Estimates for ideal, clean interfaces

| crystal | theory | interface separation energy [J m⁻²] |
|---|---|---|
| P63/mmc PtSb(10-10) on P63/mmc CuS(0001) | ML-predicted r²SCAN+rVV10 | 0.9 |